Surrogate-model predictions (not calculations).

According to ML-PBEsol+U, NiZnSeO₆ (P4₂nm) has a maximum longitudinal piezoelectric stress coefficient of 0.34 C m⁻². At the ML-r2SCAN level, FrLi₃Al₃Si₃O₁₂F (P4̄3n) shows a maximum longitudinal piezoelectric stress coefficient of 0.16 C m⁻². According to ML-r2SCAN, Sr₃Er₄O₉ (R32) has a maximum longitudinal piezoelectric stress coefficient of 0.12 C m⁻². At the ML-r²SCAN+rVV10 and r²SCAN level, Rb₃NbSe₄ (I4̄3m) shows a maximum longitudinal piezoelectric stress coefficient of 0.26 C m⁻². At the ML-r²SCAN+rVV10 and r²SCAN level, Hf₂Se₃S (Pmn2₁) shows a maximum longitudinal piezoelectric stress coefficient of 0.13 C m⁻². At the ML-r2SCAN level, Cu2CdSiTe2Se2 (Fmm2) shows a maximum longitudinal piezoelectric stress coefficient of 0.15 C m⁻². According to ML-r2SCAN, La₃Si₂O₇Cl₃ (P2₁) has a maximum longitudinal piezoelectric stress coefficient of 0.63 C m⁻². According to ML-r2SCAN, La₂AgInS₅ (Cmc2₁) has a maximum longitudinal piezoelectric stress coefficient of 0.68 C m⁻². According to ML-r²SCAN+rVV10 and r²SCAN, Ge₂TeS (Pmc2₁) has a maximum longitudinal piezoelectric stress coefficient of 3.40 C m⁻². According to ML-r2SCAN, Sm₄O₄S₃ (Amm2) has a maximum longitudinal piezoelectric stress coefficient of 0.40 C m⁻². According to ML-r2SCAN, SiTe₂Se₂ (P3₁) has a maximum longitudinal piezoelectric stress coefficient of 0.24 C m⁻². According to ML-r²SCAN+rVV10 and r²SCAN, As₂O₂(CuO₄) (P2₁2₁2) has a maximum longitudinal piezoelectric stress coefficient of 0.05 C m⁻². According to ML-PBEsol+U, Eu2MgSi2O7 (P-421m) has a maximum longitudinal piezoelectric stress coefficient of 0.08 C m⁻². At the ML-r2SCAN level, SrGeAsP (I2₁2₁2₁) shows a maximum longitudinal piezoelectric stress coefficient of 0.84 C m⁻². At the ML-r2SCAN level, CsCa₂Ti₅PO₁₅ (P3m1) shows a maximum longitudinal piezoelectric stress coefficient of 0.86 C m⁻². According to ML-r²SCAN+U, CoInSbO₆ (P312) has a maximum longitudinal piezoelectric stress coefficient of 0.22 C m⁻². At the ML-r²SCAN+rVV10 and r²SCAN level, Sb₂O₂(SeO₄) (P2₁2₁2) shows a maximum longitudinal piezoelectric stress coefficient of 0.17 C m⁻². According to ML-r2SCAN, PmScSiO₅ (P2₁2₁2₁) has a maximum longitudinal piezoelectric stress coefficient of 0.17 C m⁻². According to ML-r2SCAN, Ag₂CdGeSe₂S₂ (C2) has a maximum longitudinal piezoelectric stress coefficient of 0.32 C m⁻². According to ML-r²SCAN+rVV10 and r²SCAN, CuInTeS (Cc) has a maximum longitudinal piezoelectric stress coefficient of 0.22 C m⁻². According to ML-r2SCAN, CaAlGeH (P3m1) has a maximum longitudinal piezoelectric stress coefficient of 1.08 C m⁻². At the ML-r²SCAN+rVV10 and r²SCAN level, In5Sb3Se3 (P2221) shows a maximum longitudinal piezoelectric stress coefficient of 0.16 C m⁻². At the ML-r²SCAN+rVV10 and r²SCAN level, BeGa2SnAs4 (I-4) shows a maximum longitudinal piezoelectric stress coefficient of 0.15 C m⁻². According to ML-r2SCAN, magnesium pyroborate (Mg₂B₂O₅) (P2₁2₁2₁) has a maximum longitudinal piezoelectric stress coefficient of 0.11 C m⁻².